* LiSc2O2N [P-3m1], Sc and Li on each other's sites, charge: 0: ML-DFT-r2SCAN energy to exchange two nearby atoms 1.3 eV
* WFe4Mo5 [P4/mmm], Fe and W on each other's sites, charge: 0: ML-DFT-r2SCAN energy to exchange two nearby atoms -0.2 eV
* MgNb6O16 [Cm], Nb and Mg on each other's sites, charge: 0: ML-r²SCAN+U energy to exchange two nearby atoms 1.1 eV
* bismuth rhodium oxide (BiRh₃O₆) [C2/m], Bi_Rh + Rh_Bi antisite pair, charge: 0: ML-DFT-r2SCAN energy to exchange two nearby atoms 2.8 eV